Learned estimates of DFT results for known or invented materials (not first-principles results):

Cs5Na2Cu2As2P11 [R3m]
functional: ML-r²SCAN+rVV10
specific isochoric heat capacity c_v at T = 298 K: 0.375 J/g·K

Ga2AsSb [I-42d]
functional: ML-DFT-r2SCAN
specific isochoric heat capacity c_v at T = 298 K: 0.281 J/g·K

Sc3B3ZrSe8 [R-3m]
functional: ML-r²SCAN+rVV10
specific isochoric heat capacity c_v at T = 298 K: 0.368 J/g·K

Ca3HfTa2Fe6C9 [Cmmm]
functional: ML-DFT-r2SCAN
specific isochoric heat capacity c_v at T = 298 K: 0.360 J/g·K

MnO6PdPt2 [Cmmm]
functional: ML-r²SCAN+U
specific isochoric heat capacity c_v at T = 298 K: 0.283 J/g·K

Al2C2Ca [P-3m1]
functional: ML-DFT-r2SCAN
specific isochoric heat capacity c_v at T = 298 K: 0.766 J/g·K

AsGeSe [R-3m]
functional: ML-r²SCAN+rVV10
specific isochoric heat capacity c_v at T = 298 K: 0.314 J/g·K

Cl3CuNa2 [Pnma]
functional: ML-r²SCAN+rVV10
specific isochoric heat capacity c_v at T = 298 K: 0.671 J/g·K

LaNd3O6 [Cmc21]
functional: ML-DFT-r2SCAN
specific isochoric heat capacity c_v at T = 298 K: 0.316 J/g·K

Nd4MnOTe6 [P63mc]
functional: ML-DFT-r2SCAN
specific isochoric heat capacity c_v at T = 298 K: 0.206 J/g·K

Se4TeZr [C2/m]
functional: ML-r²SCAN+rVV10
specific isochoric heat capacity c_v at T = 298 K: 0.268 J/g·K

AlHoRh2Ru2 [Pmm2]
functional: ML-DFT-r2SCAN
specific isochoric heat capacity c_v at T = 298 K: 0.234 J/g·K

MoNNa5O4 [Cmcm]
functional: ML-DFT-r2SCAN
specific isochoric heat capacity c_v at T = 298 K: 0.770 J/g·K

Na2PtO3 [Fddd]
functional: ML-DFT-r2SCAN
specific isochoric heat capacity c_v at T = 298 K: 0.403 J/g·K

Ba4Mn2Rb3Sb5 [Pnma]
functional: ML-r²SCAN+rVV10
specific isochoric heat capacity c_v at T = 298 K: 0.224 J/g·K

Cu6PdS5 [C2]
functional: ML-DFT-r2SCAN
specific isochoric heat capacity c_v at T = 298 K: 0.424 J/g·K